Surrogate-model predictions

According to ML-estimated HSE06, a Na atom at an interstitial site beside a Se atom occupying an O site in polar orthorhombic HfO2 has a binding energy associated with Se_O(+6) + Na_i(+1) → Se_O–Na_i(+7) of -0.85 eV.